Values estimated by a neural network for materials that may not exist

monoclinic Zr2FeCo5B2 (space group #12) by ML-r2SCAN → bulk modulus B 206 GPa
rhombohedral Li3TeSe3I (space group #160) by ML-r²SCAN+rVV10 → valence-band hole effective mass 1.23 m0
triclinic CaHfMn3Se2S4 (space group #1) by ML-r²SCAN+rVV10 → electron band mass 1.10 m0
crystalline W3Ti on amorphous ZrO2 by ML-r2SCAN (remark: a learned potential made the glass; this method failed a lab check) → effective work function 3.85 eV